Machine-learning estimates, not calculations

Na(110) [Im-3m] on an YSi2(11-20) [P6/mmm] substrate was studied in ML-predicted r2SCAN+rVV10, where its ideal work of separation (W_sep) equals 0.9 J/m2.

Within ML-predicted r2SCAN+rVV10, Ti2Se(100) [Pnnm] on a Ni2B(110) [I4/mcm] substrate is found to have an ideal work of separation (W_sep) of 3.9 J/m2.